Q: What does ML-r2SCAN+rVV10 with HSE06 band edges give for the Nd$_2$O$_2$Te(103) (I4/mmm)/ScAlN$_2$(110) (Pmc2$_1$) [wurtzite (10-10)] heterojunction (remark: 4f levels left out)?
A: The valence offset (film less substrate) is 1.24 eV.

Task: estimate the ML-r2SCAN+rVV10 with HSE06 band edges result for the Y$_2$Si$_2$O$_7$(010) (C2/m)/LaBO$_3$(100) (Pnma) heterojunction.
Answer: valence offset (film less substrate) 0.14 eV

Task: estimate the ML-r2SCAN+rVV10 with HSE06 band edges result for the LaOBr(001) (P4/nmm)/ZnSnAs$_2$(110) (I$\bar{4}$2d) heterojunction.
Answer: valence offset (film less substrate) -2.68 eV

Q: What does ML-r2SCAN+rVV10 with HSE06 band edges give for the MoSe$_2$(0001) (P6$_3$/mmc)/RuIn$_3$(101) (P4$_2$/mnm) heterojunction?
A: The valence offset (film less substrate) is -0.60 eV.

Task: estimate the ML-r2SCAN+rVV10 with HSE06 band edges result for the Bi$_2$In$_4$S$_9$(100) (P2$_1$/m)/AgCuS(010) (Cmcm) heterojunction.
Answer: valence offset (film less substrate) -1.62 eV

Q: What does ML-r2SCAN+rVV10 with HSE06 band edges give for the Gd$_3$NbO$_7$(100) (Cmcm)/PbS(110) (Fm$\bar{3}$m) heterojunction (remark: 4f levels left out)?
A: The valence offset (film less substrate) is -2.96 eV.

Q: What does ML-r2SCAN+rVV10 with HSE06 band edges give for the PbSe(100) (Fm$\bar{3}$m)/BaSnO$_3$(110) (Pm$\bar{3}$m) heterojunction?
A: The valence offset (film less substrate) is 2.90 eV.

Task: estimate the ML-r2SCAN+rVV10 with HSE06 band edges result for the NaBr(110) (Fm$\bar{3}$m)/Si(110) (Fd$\bar{3}$m) heterojunction.
Answer: valence offset (film less substrate) -3.28 eV

Q: What does ML-r2SCAN+rVV10 with HSE06 band edges give for P-421m BaSe3(101) on Pm-3m BaSnO3(100)?
A: The valence offset (film less substrate) is 1.75 eV.

Q: What does ML-r2SCAN+rVV10 with HSE06 band edges give for the Ga$_2$O$_3$(0001) (R$\bar{3}$c)/HgF$_2$(110) (P4$_2$/mnm) heterojunction?
A: The valence offset (film less substrate) is 0.62 eV.

Q: What does ML-r2SCAN+rVV10 with HSE06 band edges give for P4/nmm NdOBr(001) on R-3 MgPdF6(0001) (remark: 4f levels left out)?
A: The valence offset (film less substrate) is 3.10 eV.

Q: What does ML-r2SCAN+rVV10 with HSE06 band edges give for the Mg$_2$GeO$_4$(111) (Fd$\bar{3}$m)/Ba$_3$P$_{14}$(010) (P2$_1$/c) heterojunction?
A: The valence offset (film less substrate) is -2.77 eV.

Task: estimate the ML-r2SCAN+rVV10 with HSE06 band edges result for the CsCl(110) (Pm$\bar{3}$m)/Ca$_2$GeO$_4$(010) (Pnma) heterojunction.
Answer: valence offset (film less substrate) -0.37 eV

Q: What does ML-r2SCAN+rVV10 with HSE06 band edges give for P6/mmm Li3N(10-10) on P63mc CdSe(11-20)?
A: The valence offset (film less substrate) is 1.04 eV.

Q: What does ML-r2SCAN+rVV10 with HSE06 band edges give for Pm-3m SrTiO3(100) on R-3m NaHoS2(10-14) (remark: 4f levels left out)?
A: The valence offset (film less substrate) is -1.78 eV.

Q: What does ML-r2SCAN+rVV10 with HSE06 band edges give for the RbNdS$_2$(0001) (R$\bar{3}$m)/Al$_4$CO$_4$(110) (Cmc2$_1$) heterojunction (remark: 4f levels left out)?
A: The valence offset (film less substrate) is 3.36 eV.

Task: estimate the ML-r2SCAN+rVV10 with HSE06 band edges result for the Bi$_2$O$_2$Se(101) (I4/mmm)/BaCu$_2$Se$_2$(101) (Pnma) heterojunction.
Answer: valence offset (film less substrate) -1.04 eV

Q: What does ML-r2SCAN+rVV10 with HSE06 band edges give for the FeP$_2$(001) (Pnnm)/MgTiO$_3$(01$\bar{1}$2) (R$\bar{3}$) heterojunction?
A: The valence offset (film less substrate) is 3.12 eV.

Q: What does ML-r2SCAN+rVV10 with HSE06 band edges give for the Ag$_2$GeO$_3$(011) (P2$_1$2$_1$2$_1$)/SnO$_2$(100) (P4$_2$/mnm) heterojunction?
A: The valence offset (film less substrate) is 1.67 eV.

Task: estimate the ML-r2SCAN+rVV10 with HSE06 band edges result for the CuBS$_2$(101) (I$\bar{4}$2d)/Sr$_2$B$_2$O$_5$(001) (P2$_1$/c) heterojunction.
Answer: valence offset (film less substrate) 2.43 eV

Q: What does ML-r2SCAN+rVV10 with HSE06 band edges give for the MgPSe$_3$(0001) (R$\bar{3}$)/Ge(110) (Fd$\bar{3}$m) heterojunction, coincidence cell 2?
A: The valence offset (film less substrate) is -2.00 eV.

Task: estimate the ML-r2SCAN+rVV10 with HSE06 band edges result for the CdBr$_2$(0001) (P6$_3$mc) [4H polytype]/HfSiO$_4$(110) (I4$_1$/amd) heterojunction.
Answer: valence offset (film less substrate) 1.67 eV

Q: What does ML-r2SCAN+rVV10 with HSE06 band edges give for the SiO$_2$(01$\bar{1}$1) (P3$_2$21)/CaSeO$_4$(100) (Cmcm) heterojunction?
A: The valence offset (film less substrate) is -0.10 eV.

Task: estimate the ML-r2SCAN+rVV10 with HSE06 band edges result for the CuAlTe$_2$(110) (I$\bar{4}$2d)/Y$_2$Si$_2$O$_7$(110) (C2/m) heterojunction.
Answer: valence offset (film less substrate) 3.76 eV

Task: estimate the ML-r2SCAN+rVV10 with HSE06 band edges result for the Bi$_2$Al$_4$O$_9$(001) (Pbam)/Ag$_2$O(100) (Pn$\bar{3}$m) heterojunction.
Answer: valence offset (film less substrate) -0.95 eV

Task: estimate the ML-r2SCAN+rVV10 with HSE06 band edges result for the InAs(100) (F$\bar{4}$3m)/LaFeO$_3$(100) (Pnma) heterojunction.
Answer: valence offset (film less substrate) 2.34 eV

Q: What does ML-r2SCAN+rVV10 with HSE06 band edges give for the TlInS$_2$(10$\bar{1}$2) (P6$_3$/mmc)/GeS(111) (Fm$\bar{3}$m) heterojunction?
A: The valence offset (film less substrate) is -1.02 eV.

Q: What does ML-r2SCAN+rVV10 with HSE06 band edges give for the MgGeAs$_2$(001) (I$\bar{4}$2d)/GdVO$_4$(110) (I4$_1$/amd) heterojunction (remark: 4f levels left out)?
A: The valence offset (film less substrate) is 3.58 eV.

Q: What does ML-r2SCAN+rVV10 with HSE06 band edges give for the RbTmO$_2$(0001) (R$\bar{3}$m)/AlInAs$_2$(100) (P$\bar{4}$m2) [zincblende (110)] heterojunction (remark: 4f levels left out)?
A: The valence offset (film less substrate) is 0.53 eV.

Q: What does ML-r2SCAN+rVV10 with HSE06 band edges give for the SrN$_2$O$_6$(111) (Pa$\bar{3}$)/MoTe$_2$(0001) (P6$_3$/mmc) heterojunction?
A: The valence offset (film less substrate) is -4.67 eV.

Q: What does ML-r2SCAN+rVV10 with HSE06 band edges give for P212121 As2O5(100) on P63/mmc WSe2(0001)?
A: The valence offset (film less substrate) is -3.66 eV.

Q: What does ML-r2SCAN+rVV10 with HSE06 band edges give for the InGaO$_3$(11$\bar{2}$0) (P6$_3$/mmc)/SrAl$_4$O$_7$(001) (C2/c) heterojunction?
A: The valence offset (film less substrate) is -0.58 eV.